Q: What does ML-r²SCAN+rVV10 give for AgGa2LaRh in No. 129?
A: The bulk modulus is 103 GPa.

Q: What does ML-r²SCAN and HSE06 give for F6MgNi in No. 225?
A: The static dielectric constant is 4.76.

Q: What does ML-r²SCAN+rVV10 give for amorphous Ge77Ti23 oxide (remark: a learned potential made the glass)?
A: The formation energy is -2.06 eV/atom.

Task: estimate the ML-HSE06 result for F9O6Rb5Ti4 in No. 194.
Answer: estimated band gap 4.42 eV

Q: What does ML-r2SCAN give for amorphous Hf88Al12 oxide (remark: a learned potential made the glass)?
A: The static dielectric constant is 18.1.

Task: estimate the ML-r2SCAN result for the (01-18) surface of ordered Hf0.75Ti0.25Mo in No. 166.
Answer: adsorption energy of S by r2SCAN -3.66 eV

Q: What does ML-r²SCAN+rVV10 give for a TiSe2(0001) (P-3m1)/HfN(100) (Fm-3m) stack, fit 2 (remark: this method failed a lab check)?
A: The work of separation is 1.78 J/m².

Task: estimate the ML-r²SCAN+rVV10 with HSE06 band edges result for CuAu(101) on LiF(110).
Answer: electron barrier 6.30 eV

Q: What does ML-HSE06 give for ordered Ba0.5Sr0.5SiSnS4 in No. 11?
A: The formation energy is -1.17 eV/atom.

Task: estimate the ML-r²SCAN+rVV10 result for a Hf2S(0001) (P63/mmc)/AlSb(110) (F-43m) stack (remark: this method failed a lab check).
Answer: work of separation 2.54 J/m²

Q: What does ML-r2SCAN give for amorphous Ni83Co8B9 (remark: a learned potential made the glass; the modulus is about 15% above a fully relaxed glass's)?
A: The Young's modulus is 128 GPa.

Task: estimate the ML-r2SCAN result for PdGe on InGaP2(001).
Answer: interface energy 0.76 J/m²

Task: estimate the ML-r²SCAN with HSE06 band edges result for Fe replacing Mg in Mg2S3Sr in No. 164 (at the defect's most favorable μ limit) (remark: further charges may be stable).
Answer: formation energy with Fermi level in mid gap 0.64 eV

Q: What does ML-r²SCAN+rVV10 give for Rh(111) on Si-terminated W5Si3(110) (remark: this method failed a lab check)?
A: The work of separation is 4.51 J/m².

Task: estimate the ML-r²SCAN+rVV10 result for As2Bi5S9Zr2 in No. 12.
Answer: plasma frequency 1.90 eV

Q: What does ML-r²SCAN+rVV10 give for P-3m1 Ti2O(01-11) on I41/a SrMoO4(001), fit 2 (remark: this method failed a lab check)?
A: The work of separation is 2.01 J/m².

Task: estimate the ML-r2SCAN result for BS2Se3Y6 in No. 12.
Answer: plasma frequency 3.76 eV

Q: What does ML-r²SCAN+rVV10 give for a MoS2(0001) (R3m)/InGaO3(11-20) (P63/mmc) stack, fit 2 (remark: this method failed a lab check)?
A: The work of separation is 0.45 J/m².

Q: What does ML-HSE06 give for C10H12IN5O3 in No. 4?
A: The estimated band gap is 3.85 eV.

Task: estimate the ML-r2SCAN result for GaN(000-1) covered by TaS2.
Answer: interface energy 0.87 J/m²

Task: estimate the ML-HSE06 result for K2LiMnO4 in C2/m.
Answer: estimated band gap 3.61 eV

Q: What does ML-r²SCAN+rVV10 with HSE06 band edges give for the CsF(110) (Fm-3m)/GeTe(11-20) (R3m) heterointerface?
A: The valence offset (film less substrate) is -3.05 eV.

Task: estimate the ML-r²SCAN with HSE06 band edges result for a vacant Sc site in MoO6Sc2 in No. 15 (at the defect's most favorable μ limit) (remark: further charges may be stable).
Answer: formation energy with Fermi level in mid gap 3.52 eV

Q: What does ML-r²SCAN with HSE06's shift give for amorphous Si61Ca30B9 oxynitride with 41% N (remark: a learned potential made the glass; this method failed a lab check)?
A: The estimated Tauc gap is 5.21 eV.